Estimated by a model fitted to DFT

estimated r2SCAN+rVV10 predicts that a film of VNi<sub>3</sub>(101) (I4/mmm) on GaP(111)B (F-43m) (remark: this method failed a lab check: work of separation) has a work of separation per unit area of 3.6 J m-2.
estimated r2SCAN+rVV10 gives a film of Hf<sub>5</sub>Te<sub>4</sub>(110) (I4/m) on LuNiSb(110) (F-43m) (remark: this method failed a lab check: work of separation) a work of separation per unit area of 1.4 J m-2.
estimated r2SCAN+rVV10 gives P-3m1 Pd3P2S8(0001) on R-3m NaYS2(0001) a work of separation per unit area of 0.3 J m-2.
estimated r2SCAN+rVV10 predicts that a film of SrNb<sub>4</sub>O<sub>6</sub>(001) (P4/mmm) on Cr(110) (Im-3m) has a work of separation per unit area of 1.9 J m-2.
estimated r2SCAN+rVV10 gives Pm-3m ZrRu(100) on Fm-3m TaC(100) a work of separation per unit area of 5.2 J m-2.
estimated r2SCAN+rVV10 gives a film of ZrSi<sub>2</sub>(010) (Cmcm) on W(111) (Pm-3n) a work of separation per unit area of 5.1 J m-2.
estimated r2SCAN+rVV10 gives R32 Ni3Se2(10-11) on F-43m CdSe(100) (remark: this method failed a lab check: work of separation) a work of separation per unit area of 1 J m-2.
estimated r2SCAN+rVV10 predicts that a film of W<sub>2</sub>B(101) (I4/mcm) on NbPd<sub>3</sub>(001) (I4/mmm) has a work of separation per unit area of 5.3 J m-2.
estimated r2SCAN+rVV10 predicts that a film of LaH<sub>2</sub>(111) (Fm-3m) on BaTe<sub>3</sub>(100) (P-42<sub>1</sub>m) (remark: this method failed a lab check: work of separation) has a work of separation per unit area of 2 J m-2.
estimated r2SCAN+rVV10 gives a film of Zr<sub>5</sub>Ge<sub>3</sub>(10-10) (P6<sub>3</sub>/mcm) on Na<sub>2</sub>PtO<sub>2</sub>(001) (Immm) (remark: this method failed a lab check: work of separation) a work of separation per unit area of 2.1 J m-2.
estimated r2SCAN+rVV10 predicts that a film of HfSi(001) (Pnma) on ZnSiAs<sub>2</sub>(110) (I-42d) (remark: this method failed a lab check: work of separation) has a work of separation per unit area of 1.4 J m-2.
estimated r2SCAN+rVV10 predicts that a film of Sn(110) (I4<sub>1</sub>/amd) on HfTe<sub>3</sub>(001) (P2<sub>1</sub>/m) has a work of separation per unit area of 0.6 J m-2.
estimated r2SCAN+rVV10 predicts that a film of CoPt(100) (P4/mmm) on Sb<sub>2</sub>Te<sub>3</sub>(0001) (R-3m) (remark: this method failed a lab check: work of separation) has a work of separation per unit area of 1.7 J m-2.
estimated r2SCAN+rVV10 predicts that P6/mmm YGa2(0001) on Pm-3m PrHg(111) has a work of separation per unit area of 2.2 J m-2.
estimated r2SCAN+rVV10 gives a film of Pd<sub>4</sub>S(100) (P-42<sub>1</sub>c) on Yb(100) (Fm-3m) a work of separation per unit area of 3.3 J m-2.
estimated r2SCAN+rVV10 predicts that a film of Mg(10-11) (P6<sub>3</sub>/mmc) on Si<sub>3</sub>N<sub>4</sub>(10-10) (P31c) (remark: this method failed a lab check: work of separation) has a work of separation per unit area of 2 J m-2.
estimated r2SCAN+rVV10 gives the Au(001)/MoN-ended MoN(11−20) (δ-MoN type) interface (remark: this method has passed no lab check, and failed one on pairs that react) an interface separation energy of 2.6 J m-2.
estimated r2SCAN+rVV10 gives I4/mmm Gd2BiO2(001) on Fm-3m Pt(111) a work of separation per unit area of 4 J m-2.
estimated r2SCAN+rVV10 gives a film of ScNi<sub>2</sub>(111) (Fd-3m) on FeNi<sub>3</sub>(100) (Pm-3m) a work of separation per unit area of 4.5 J m-2.
estimated r2SCAN+rVV10 predicts that a film of Na<sub>3</sub>Sb(10-10) (P6<sub>3</sub>/mmc) on MoS<sub>2</sub>(0001) (P6<sub>3</sub>/mmc) has a work of separation per unit area of 0.4 J m-2.
estimated r2SCAN+rVV10 gives Fm-3m ZrB12(110) on Fm-3m Cu(110) a work of separation per unit area of 4 J m-2.
estimated r2SCAN+rVV10 gives a film of Mo<sub>2</sub>C(111) (Pbcn) on InTaO<sub>4</sub>(11-1) (P2/c) (remark: this method failed a lab check: work of separation) a work of separation per unit area of 2.6 J m-2.
estimated r2SCAN+rVV10 predicts that a film of Ir<sub>2</sub>Si(001) (Pnma) on Sb<sub>2</sub>S<sub>3</sub>(101) (Pnma) (remark: this method failed a lab check: work of separation) has a work of separation per unit area of 2 J m-2.
estimated r2SCAN+rVV10 predicts that a film of MgCl<sub>2</sub>(0001) (P-3m1) on YI<sub>3</sub>(0001) (R-3) has a work of separation per unit area of 0.2 J m-2.